ML estimates for real and hypothetical materials

With ML-r2SCAN+rVV10 with HSE06 band edges, we obtain for single-layer SnSe2 supported on PtTe (remark: this method failed a lab check) an electron barrier of 0.17 eV.